Estimated by a model fitted to DFT

formula; system; functional; binding energy (positive if they attract) (N_i(-1) + vanadium_i(-2) → N_i–vanadium_i(-3)) [eV]
ferroelectric orthorhombic hafnium oxide; complex of the nitrogen interstitial and the vanadium interstitial; surrogate HSE06; 0.3